Machine-learning estimates, not calculations

Q: What does ML-estimated DFT-r2SCAN give for diffusion of N-site Al via N vacancies in rock salt zirconium(III) nitride?
A: The migration barrier is 4.07 eV.

Q: What does estimated DFT-HSE06 give for a Be–Li defect pair (Beᵢ–Liᵢ) in hexagonal gallium mononitride (remark: shallow levels aren't counted)?
A: The charge-state transition level (3+/+) referenced to the VBM is 2.88 eV.

Q: What does ML-predicted DFT-HSE06 give for Na migration by the vacancy mechanism in MgO [Fm-3m] (rock-salt, on Mg's site, paired with a vacancy of Mg, charge -3)?
A: The migration barrier is 1.94 eV.

Q: What does surrogate DFT-HSE06 give for diffusion of La-site Nb via La vacancies in hexagonal lanthanum sesquioxide (singly negative)?
A: The migration barrier is 2.06 eV.

Task: estimate the ML-estimated DFT-HSE06 result for a Mg–N defect pair (Mg_Y–N_O) in cubic yttrium sesquioxide [No. 206] (remark: shallow levels aren't counted).
Answer: charge-state transition level (+/−) under the CBM 3.25 eV

Task: estimate the ML-DFT-HSE06 result for N on O's site next to interstitial Li in θ-Al2O3 [C2/m] (remark: shallow levels aren't counted).
Answer: charge-state transition level (2+/+) referenced to the VBM 0.72 eV

Task: estimate the ML-estimated DFT-HSE06 result for a Ta–vacancy defect pair (Ta_Al–Vac_Al) in w-aluminium nitride.
Answer: E_bind (> 0 is attractive) for (Ta_Al–Vac_Al)⁰ from Ta_Al²⁺ + Vac_Al²⁻ 2.82 eV

Q: What does ML-predicted DFT-HSE06 give for a Fe–Sc defect pair (Fe_Si–Sc_Si) in disilicon dinitride oxide [No. 36] (remark: shallow levels aren't counted)?
A: The charge-state transition level (+/0) under the CBM is 6.41 eV.

Q: What does estimated DFT-r2SCAN give for Crᵢ diffusion in anatase titanium(IV) oxide (net charge +6)?
A: The migration barrier is 1.88 eV.

Task: estimate the ML-estimated DFT-HSE06 result for a Ba–In defect pair (Ba_Zr–In_Zr) in baddeleyite (zirconium(IV) oxide).
Answer: E_bind (> 0 is attractive) for (Ba_Zr–In_Zr)⁰ from Ba_Zr⁺ + In_Zr⁻ 0.96 eV

Task: estimate the ML-DFT-HSE06 result for Wᵢ diffusion in diamond-cubic elemental silicon (singly positive).
Answer: migration barrier 1.66 eV

Q: What does ML-DFT-HSE06 give for a Ba–Se defect pair (Ba_Hf–Se_O) in monoclinic hafnium(IV) oxide [No. 14]?
A: The E_bind (> 0 is attractive) for (Ba_Hf–Se_O)²⁺ from Ba_Hf⁰ + Se_O²⁺ is 3.12 eV.